Throughout this document, values are a machine-learned model's estimates of what the named functional would produce, not calculations or measurements. Some random noise has been added.

The predicted minimum segregation energy (interface minus semiconductor interior, at the most favourable site) for Al on the Si sublattice at the Zr5Te4/Si(110) interface (remark: an idealized interface), using ML-estimated r²SCAN, is -1.5 eV.
For substitutional Si on the Ge site where Eu meets Ge(100) (remark: an idealized interface), the ML-estimated r²SCAN segregation energy (negative when the best interface site is more stable than a site inside the semiconductor) is -0.4 eV.
At the ML-estimated r²SCAN level, the interfacial dopant segregation energy for an interface between amorphous SiN0.52O1.22 and Si(100) containing Zn at an interstitial site (remark: an idealized interface; a learned potential made the glass) is about -1.2 eV.
We consider the Be_Si substitutional defect at the interface of Pd on Si(100) (remark: an idealized interface), for which the ML-estimated r²SCAN interface segregation energy (referenced to the dopant inside the semiconductor, negative if the best interface site attracts it) is -1.8 eV.
